Estimates, from a fitted model

Columns: ML-estimated unit-cell parameter a [Å]; ML-estimated thermal conductivity k [W/m·K]; ML-estimated formation energy [eV/at.]; ML-estimated hardness [GPa]; ML-estimated bulk modulus [GPa]
CaMn4B11Ge (Im-3): 6.20 16.4 -0.40 21.9 178
LiCr0.83Mn1.17O4 (Fd-3m): 8.5 3.70 -2.19 7.4 115
BaCoCu2Se4 (I-42m): 6.6 1.03 -0.76 2.22 51
Zr5Se3 (I4/mcm): 6.9 6.4 -1.20 5.1 107
HoBiNi4 (P6/mmm): 5.79 13.3 -0.36 4.71 131
Ba3Lu2S5Cl2 (I4/mmm): 4.77 1.29 -2.48 2.22 50.0
SmAsS2O (P4/nmm): 4.28 2.06 -1.78 2.37 66
BaFeMg2Sb (P3m1): 5.41 1.64 -0.44 3.25 43.7